formula	symmetry	theory	logarithmic volume derivative of the magnetic moment
Y2Ni3RuSb4	P4mm, tetragonal	ML-r2SCAN	3.5
Ba2SrIrO6	Fm-3m	ML-r2SCAN	0.1
Y5Sc4Ru4	Pbam, orthorhombic	ML-r2SCAN	3.3
YFeNi2Se2O10	P2_1, monoclinic	ML-r2SCAN+U	0.1
PdNi2	P-3m1, trigonal	ML-r2SCAN	0.6
Hf2ZrZn6Sn6Ir2	P6/mmm, hexagonal	ML-r2SCAN	3.0
Gd3MnGaS7	P6_3, hexagonal	ML-r2SCAN	0.0
V4N3	I4/mmm, tetragonal	ML-r2SCAN	4.8
HfZrRu4	F-43m, cubic	ML-r2SCAN	6.3
TiMnPt2Sn2	P-3m1, trigonal	ML-r2SCAN	0.6
YZr4VCuAg	P4/mmm, tetragonal	ML-r2SCAN	1.4
Y2CuPdO6	P2_1/m, monoclinic	ML-r2SCAN	0.2
Ge2Mn3Si	Cmmm, orthorhombic	ML-r2SCAN	1.3
YMnAl	Pmma, orthorhombic	ML-r2SCAN	0.6
AgAlMo2O8	C2/c, monoclinic	ML-r2SCAN	0.0
FeRuP2	P-3m1, trigonal	ML-r2SCAN	4.7
Pa8CoAu2	C2/m, monoclinic	ML-r2SCAN	7.3
SrMg3RuO6	C2, monoclinic	ML-r2SCAN	0.2
ZnMnSc2O6	R-3, rhombohedral	ML-r2SCAN+U	0.3
V6Co2Ni6MoPd	Pm, monoclinic	ML-r2SCAN	4.9
Tl3Mg2NiF9	P-3m1	ML-r2SCAN+U	0.0
Cr2CoTi4	I4/mmm	ML-r2SCAN	3.6
Y2Sc8Ga3Ni4	R3m	ML-r2SCAN	1.0
BaMo2(VO4)3	R-3c	ML-r2SCAN+U	0.3
La7Ni7Te2Pd29	P2/m, monoclinic	ML-r2SCAN	1.0
KNi3Ge2	P6_3/mmc, hexagonal	ML-r2SCAN	1.5
Y2Ir3Ga	P-3m1, trigonal	ML-r2SCAN	5.2
Al7Cr24C9	Pm-3m	ML-r2SCAN	2.7
Bi5MnAu6	Cmcm, orthorhombic	ML-r2SCAN	0.3
V5W2Cu	I4/mmm, tetragonal	ML-r2SCAN	9.4
Na2FeF4	P2_1/c, monoclinic	ML-r2SCAN+U	0.0
La2CuCoO5	Cmc21	ML-r2SCAN	0.1